Estimates for ideal, clean interfaces

With estimated r2SCAN+rVV10, we obtain for I41/amd WB(001) on C2/m Nb6C5(021) a work of interfacial separation of 3 J/m².

Calculations on Ag3Sn(001) (Pmmn)/Ti(0001) (P6_3/mmc) with estimated r2SCAN+rVV10 yield a work of interfacial separation of 3 J/m².